According to ML-r2SCAN+rVV10 shifted to the HSE06 gap, Cl4Cs2F2Os in C2/m has a long-wavelength birefringence of 0.118.

According to ML-r2SCAN+rVV10 shifted to the HSE06 gap, Tl2CaO2 in R-3m has a long-wavelength birefringence of 0.088.

According to ML-r2SCAN+rVV10 shifted to the HSE06 gap, Rb2Tl2ThSe4 in C2/m has a long-wavelength birefringence of 0.148.

At the ML-r2SCAN+rVV10 shifted to the HSE06 gap level, C6H7IO3 in P212121 shows a long-wavelength birefringence of 0.150.

According to ML-r2SCAN+U shifted to the HSE06 gap, As3BiO9 in I-4 has a long-wavelength birefringence of 0.0206.

At the ML-r2SCAN+rVV10 shifted to the HSE06 gap level, CsGdSeTe in R3m shows a long-wavelength birefringence of 0.119.

At the ML-r2SCAN+rVV10 shifted to the HSE06 gap level, Al2O7Rb2Sb2 in P-3m1 shows a long-wavelength birefringence of 0.066.

According to ML-r2SCAN shifted to the HSE06 gap, Ho4O7S3Si2 in I41/amd has a long-wavelength birefringence of 0.0071.

At the ML-r2SCAN shifted to the HSE06 gap + spin-orbit coupling level, Na2Pb(SeO3)2 in R-3m shows a long-wavelength birefringence of 0.162.

According to ML-r2SCAN shifted to the HSE06 gap, Ca3K2O10Si3 in P-1 has a long-wavelength birefringence of 0.0118.

According to ML-r2SCAN+U shifted to the HSE06 gap, O6PaTi3 in R3 has a long-wavelength birefringence of 0.166.

According to ML-r2SCAN shifted to the HSE06 gap, HgRu(PO4)2 in C2/m has a long-wavelength birefringence of 0.191.

According to ML-r2SCAN+rVV10 shifted to the HSE06 gap, Ba2ZnGeO in P21/m has a long-wavelength birefringence of 0.84.

According to ML-r2SCAN+U shifted to the HSE06 gap, AsCo3HfO12SnZr in P21/c has a long-wavelength birefringence of 0.064.

At the ML-r2SCAN shifted to the HSE06 gap level, RbNa2Ca2F7 in I4/mmm shows a long-wavelength birefringence of 0.0022.

According to ML-r2SCAN shifted to the HSE06 gap, CdLuAgS3 in C2/m has a long-wavelength birefringence of 0.057.

At the ML-r2SCAN+rVV10 shifted to the HSE06 gap level, NaPSn in P63mc shows a long-wavelength birefringence of 0.34.

At the ML-r2SCAN+U shifted to the HSE06 gap level, CrHO8Pt3 in Pnma shows a long-wavelength birefringence of 0.112.

According to ML-r2SCAN+rVV10 shifted to the HSE06 gap, Br3Ca in Cmce has a long-wavelength birefringence of 0.84.

According to ML-r2SCAN+rVV10 shifted to the HSE06 gap, C20H25NMo4 in P1 has a long-wavelength birefringence of 0.189.

According to ML-r2SCAN shifted to the HSE06 gap, Ca2Hf3O10Zr in P21/c has a long-wavelength birefringence of 0.046.

At the ML-r2SCAN+U shifted to the HSE06 gap level, O6OsSi2 in C2/c shows a long-wavelength birefringence of 0.161.

According to ML-r2SCAN+U+rVV10 shifted to the HSE06 gap, Be3CdCl8 in R-3m has a long-wavelength birefringence of 0.045.

At the ML-r2SCAN+rVV10 shifted to the HSE06 gap level, C16H28Mo2NiO8 in P-1 shows a long-wavelength birefringence of 0.128.

At the ML-r2SCAN+rVV10 shifted to the HSE06 gap level, Li5InTe3 in Cmcm shows a long-wavelength birefringence of 0.151.

According to ML-r2SCAN+U shifted to the HSE06 gap, F6FeSnSr in P42nm has a long-wavelength birefringence of 0.0241.

According to ML-r2SCAN+U shifted to the HSE06 gap, BaCo24O38Sr in P63/mmc has a long-wavelength birefringence of 0.034.

According to ML-r2SCAN shifted to the HSE06 gap, Au3Cs4NO26Te6 in C2/m has a long-wavelength birefringence of 0.173.

At the ML-r2SCAN shifted to the HSE06 gap level, Br4F2GaNaPb in P312 shows a long-wavelength birefringence of 0.065.

According to ML-r2SCAN shifted to the HSE06 gap, CsF10Hf2Rb in P-1 has a long-wavelength birefringence of 0.0160.

According to ML-r2SCAN shifted to the HSE06 gap, KCa2ReN4 in Pmn21 has a long-wavelength birefringence of 0.0229.

At the ML-r2SCAN+rVV10 shifted to the HSE06 gap level, C26H22Sb2Br6S4 in P-1 shows a long-wavelength birefringence of 0.58.